Output of a DFT surrogate for known or invented materials

Calculations on Li3CoMnAlMo2O8 in C222 with ML-HSE yield an estimated band gap of 2.84 eV. With ML-HSE, we obtain for the bismuth copper cobalt oxide Bi2CuCoO6 in I4/m an estimated band gap of 1.29 eV. With ML-HSE, we obtain for the titanium vanadium nitride TiV2N3 in Immm an estimated band gap of 0.00 eV. Calculations on C11H13BrN2O in P21 with ML-HSE yield an estimated band gap of 4.38 eV. Calculations on La5Mg2AlSi2N10 in P21/m with ML-HSE yield an estimated band gap of 1.99 eV. Calculations on Sb2SiSe5 in Cmc21 with ML-HSE yield an estimated band gap of 1.40 eV. With ML-HSE, we obtain for K2C2O4·H2O in C2/c an estimated band gap of 5.34 eV. With ML-HSE, we obtain for Sr2H10K4Li2OPbSe4 in P-1 an estimated band gap of 3.26 eV. With ML-HSE, we obtain for Ba3NiHfSi3O12 in Ia-3 an estimated band gap of 5.27 eV. With ML-DD-r²SCANH, we obtain for Fe4B4O7N4H2 in Pm an estimated band gap of 3.20 eV. With ML-HSE, we obtain for the potassium oxide K2O in Pnma an estimated band gap of 3.32 eV. With ML-HSE, we obtain for Hf3MgAl3Cr3PoRu3 in P21/m an estimated band gap of 0.00 eV.